Compound & Space group & System & Method & Remark & Result \\
\hline
ML tungsten diselenide/vanadium diselenide & - & - & ML-r²SCAN+rVV10 with HSE06 band edges & this method failed a lab check & electron barrier 1.56 eV \\
Sr2HgO2At2 & No. 12 & - & ML-r²SCAN+rVV10 & - & predicted band gap 2.78 eV \\
Gd2CuO4 & No. 64 & point defect v_O & ML-DD-RSH-CAM & further charges may be stable & transition level above valence band (+1/0) 2.63 eV \\
Zr2(CN2)N2(10-11) surface & No. 164 & - & ML-r2SCAN & - & ionization energy 5.68 eV \\
MgHg2Se3 & No. 148 & - & ML-r2SCAN & - & formation energy -0.60 eV/atom \\
tetragonal PdHg(101)/cubic zinc sulfide (100) interface & - & - & ML-r²SCAN+rVV10 & this method failed a lab check & work of separation 1.02 J/m² \\
film of rhombohedral yttrium oxyfluoride (0001) on titanium dioxide (100) [P42/mnm] & - & - & ML-r²SCAN+rVV10 with HSE06 band edges & - & valence offset (film less substrate) -0.09 eV \\
Y4IrGa3(012) surface & No. 25 & - & ML-r2SCAN & - & work function 3.49 eV \\